S on As's site in SrLaAsSe [R3m] was studied in ML-r2SCAN+rVV10 with HSE06 band edges (remark: further charges may be stable), where its (1+/0) level relative to the valence band maximum equals 1.32 eV.
Within ML-r2SCANh, FrRhF6 [P4/mmm, No. 123] is found to have a predicted band gap Eg of 1.75 eV.
The (41-50) surface of La3AlO6 [R-3] (from the bulk band edges) was studied in ML-HSE06, where its valence band maximum below the vacuum level equals 5.21 eV.
Within ML-HSE06 + SOC, InP/In0.875Al0.0625Ga0.0625P on AlAs0.4375P0.5625(001) (remark: this method failed a lab check) is found to have a band offset VBM(first layer) − VBM(second layer) of 0.07 eV.
Sr3MgTi3CrO13 [R3] was studied in ML-r2SCAN, where its electronic dielectric constant equals 6.06.
Within ML-r2SCAN, Na2Ge2TeS3(110) [C2, No. 5] is found to have a surface energy per unit area of 0.27 J/m2.
Ga2(BiO4)(OH) [P-1, No. 2] was studied in ML-r2SCAN, where its total (electronic + ionic) dielectric constant equals 17.7.
BaAu2Sb2(100) [P4/nmm, No. 129] was studied in ML-r2SCAN+rVV10, where its surface energy per unit area equals 0.66 J/m2.
Ti2Pt3(121) [P4/m, No. 83] was studied in an ML model of the study of adsorption in HSE06 (starting from r2SCAN's structures), where its adsorption energy E_ads of Cl at the HSE06 level equals -1.99 eV.
P-3m1 La2O3(0001) on R-3m Ba3Ta2O8(0001) was studied in ML-r2SCAN+rVV10 (remark: this method failed a lab check), where its ideal work of separation (W_sep) equals 0.77 J/m2.
Within an ML model of a dielectric-dependent hybrid + SOC, BaTiO3/Sr0.5Pb0.5Hf0.5Ge0.5O3 on LaScO3(001) (remark: this method failed a lab check) is found to have a band offset CBM(second layer) − CBM(first layer) of 1.64 eV.
NaSn2Br5(111) [I4/mcm, No. 140] was studied in ML-r2SCAN+rVV10, where its surface energy per unit area equals 0.23 J/m2.
R-3 NiTiO3(10-11) on P3221 SiO2(10-10), fit 2 was studied in ML-r2SCAN+rVV10 with HSE06 band edges, where its band offset VBM(film) − VBM(substrate) equals 1.46 eV.
LiEr2Ag3Te5 [I41/a, No. 88] was studied in ML-r2SCAN+rVV10, where its E_f equals -0.93 eV atom⁻¹.
Hf2Bi4Te2Pd23 [P4/mmm, No. 123] was studied in ML-r2SCAN, where its E_f equals -0.38 eV atom⁻¹.
amorphous 33.3Ta2O5·52TeO2·14.7SiO2 was studied in ML-r2SCAN (remark: a learned potential made the glass), where its static relative permittivity equals 17.3.